Machine-learning estimates, not calculations

4H-SiC (P6_3mc), substitutional lutetium on the carbon site next to substitutional nitrogen on the carbon site
functional: estimated HSE06 hybrid DFT
binding energy (positive if they attract) (Fermi level at the valence band's top): -0.56 eV

ferroelectric orthorhombic HfO2, substitutional beryllium on the hafnium site next to substitutional cadmium on the hafnium site
functional: ML-estimated HSE06 hybrid DFT
binding energy (positive if they attract) (Be_Hf(0) + Cd_Hf(-1) → Be_Hf–Cd_Hf(-1)): 1.33 eV